The following values are all machine-learning estimates of the named functional's results, rather than calculations or measurements. Some random noise has been added.

This section concerns Cu(111) deposited over 0.27 ML of N on Pd<sub>2</sub>Si(10-11) (Fe2P type) (remark: this method has passed no lab check, and failed one on pairs that react), whose relaxed work of adhesion in ML-r2SCAN+rVV10 is 2.4 J m-2.
If you need the E_bind for neutral defects (energy released on pairing) for Ag in an interstitial position neighboring Zn incorporated on the Ti sublattice (Ag_{i}–Zn_{Ti}) in rutile (titania), ML-hybrid DFT (HSE06) gives 3.59 eV.
Checked the ML-hybrid DFT (HSE06) binding energy for neutral defects (positive means attraction) for interstitial C next to interstitial Fe in beta-Si3N4 (P63/m) and got about 4.4 eV.
This section concerns the complex formed by Te replacing As and Zn replacing Ga in zinc-blende AsGa, whose binding energy (positive if they attract) (between neutral defects) in ML-hybrid DFT (HSE06) is 1.9 eV.
We consider HfGe on Si(100) with interstitial Na at the interface (remark: an idealized interface), for which the ML-DFT (r2SCAN) interface segregation energy (lowest-energy interface site minus semiconductor bulk site) is -2.43 eV.
Turning to a single Te atom replacing Si at the plane of contact between Zr<sub>2</sub>Si (relaxed from COD 2310931) and SiGe(110) (remark: an idealized interface), the ML-DFT (r2SCAN) interface segregation energy (lowest-energy interface site minus semiconductor bulk site) amounts to -2.1 eV.
The interfacial segregation energy (energy at the preferred interface site, taking the semiconductor interior as zero) for O at an interstitial site at the interface between Al (fcc) and Ge(100) (remark: an idealized interface), according to ML-DFT (r2SCAN), is -2.8 eV.
For one Mo atom in an interstitial position sitting between the Yb<sub>3</sub>Ge<sub>5</sub> film and the Si(111) surface (remark: an idealized interface), the segregation energy expected from ML-DFT (r2SCAN) is -0.84 eV.
In this work, the binding energy (positive if they attract) (between neutral defects) for a selenium–oxygen defect pair (Se_C–O_i) in 3C-SiC (F-43m, cubic) at the ML-hybrid DFT (HSE06) level is 1.42 eV.
For Sb(0001) in contact with CoSi<sub>2</sub>(111) (fluorite type) across an interface containing 0.43 ML of Cr (remark: this method has passed no lab check, and failed one on pairs that react), ML-r2SCAN+rVV10 gives the impurity-modified work of separation as 1.3 J m-2.
The ML-DFT (r2SCAN) segregation energy for the Au_i defect in the interfacial region of Nb<sub>4</sub>N<sub>5</sub>/Si(100) (remark: an idealized interface) is -1.7 eV.
Result for Si substituting for Ge at the Y<sub>3</sub>Si<sub>5</sub>/Ge(100) interface (remark: an idealized interface), ML-DFT (r2SCAN) level, interface segregation energy: 0.3 eV.
For an interface holding B at an areal density of 8.4 nm^-2 between Pd(111) and Ta<sub>2</sub>O<sub>5</sub>(100) (B-type pentoxide type) (remark: this method failed a lab check: a work of adhesion's change between two substrates), the relaxed work of separation (cost per unit area of detaching the film, with the impurity on the more favourable face) expected from ML-r2SCAN+rVV10 is 1.1 J m-2.
When Cd(0001) in contact with B-terminated AlB<sub>2</sub>(0001) (aluminium diboride type) across an interface containing a sheet density of 9.2e14 O atoms per cm² (remark: not checked against measurements) is treated with ML-DFT (r2SCAN), the relaxed adhesion energy (work per area to split the interface, minimized over which surface keeps the impurity) is 0.41 J m-2.
Result for an interstitial Cl atom at the boundary between Si(110) and a film of Y (hcp) (remark: an idealized interface), ML-DFT (r2SCAN) level, segregation energy (final minus initial energy as the dopant leaves the semiconductor interior for the best interface site): -4.14 eV.
The ML-hybrid DFT (HSE06) number for the binding energy (positive if they attract) (between neutral defects) of Cd on B's site next to S on N's site in h-BN (P63/mmc) is 5.98 eV.
Based on ML-hybrid DFT (HSE06), the binding energy (positive if they attract) (between neutral defects) for the S$_{\mathrm{i}}$-Ru$_{\mathrm{i}}$ complex in zincblende indium(III) phosphide (F$\bar{4}$3m) is estimated at 1.8 eV.
